Estimates, from a fitted model

Each compound, then its ML-estimated band-gap energy [electron volts]
Fm-3m Rb2TeI5.9Br0.1 is 1.4
Sc1.98Ga0.02O3 is 6.1
Pb4Mg(SnSe3)2 is 0.58
K3Dy6Ag7Se2S12 is 2.2
Na5Sb2Se7 is 1.9
Pb3WSe7 is 1.1
GdSeBr is 3.0
Tb1.96Ag0.04S3 is 2.6
Cs2Zn3Se4 is 3.2
Pb2SeS0.94Te0.06 is 0.30
Nd0.995Eu0.005PO4 is 7.8
CsIn0.79W1.21O6 is 4.3
ZrNCl0.99Br0.01 is 2.8
KLu7S11 is 2.4
Mg2ZnN2 is 2.1
CdS0.9Te0.1 is 2.1
Nd2MgO4 is 5.0
Cu0.05Ag0.95AlTe2 (I-42d, #122) is 2.2
Tl1.5C0.5Te3O9 is 3.2
Cd6Si9B4O30 is 5.4
Ba4Ti3Ni2Se12 is 0.36
KTeI3 is 1.5
RbZn4Bi5Te12 is 0.58
Cs2Rb0.05K0.95BiCl6 is 3.3
Na0.06Li1.94O is 7.0
RbB3P2S10 is 3.5
CuInSCl2 (Cmcm, #63) is 2.1
Y1.8Ho0.2SeO2 is 3.5
Ca3NiO9Sb2 is 3.5
Cs4Na2I3Cl13 is 2.6
Ti0.99V0.01O2 is 3.2
Y2GeTe4 is 0.69